In$_2$AgPRuO$_7$ (P-1), 300 K by ML-r²SCAN => median mean free path (MFP) of heat-conducting phonons 17.0 nm
EuZn$_2$N$_2$ (P-3m1) by ML-r²SCAN => T$_D$ 448 K